## Ca10As2S7 (P2_1/c), point defect V(As)
ML-r2SCAN with HSE06 band edges results
remark: further charges may be stable
ε(0/-1) − E_v: 2.13 eV

## Ca2GeO4 (Pbam), O vacancy
ML-DD-RSH-CAM results
remark: further charges may be stable
ε(0/-1) − E_v: 5.73 eV

## PbS2 (P63mc), P on S's site
ML-r2SCAN+rVV10 with HSE06 band edges results
remark: further charges may be stable
ε(0/-1) − E_v: 0.63 eV

## Sr2SnS4 (Ama2), Mn on Sn's site
ML-DFT-HSE06 results
remark: further charges may be stable
ε(0/-1) − E_v: 1.39 eV

## PbTe (Fm-3m), point defect Tl(Pb)
ML-DFT-HSE06 results
remark: further charges may be stable
ε(0/-1) − E_v: 0.02 eV

## Ag2CdSnSeS3 (P2_1/c), point defect V(Ag)
ML-DD-RSH-CAM results
remark: further charges may be stable
ε(0/-1) − E_v: 0.10 eV

## ordered Cd0.875Mg0.125Te (F-43m), point defect Li(Mg)
ML-r2SCAN+rVV10 with HSE06 band edges results
remark: further charges may be stable
ε(0/-1) − E_v: 0.08 eV

## InGeSiSb (Cc), point defect Sb(i)
ML-DD-RSH-CAM results
remark: further charges may be stable
ε(0/-1) − E_v: 0.40 eV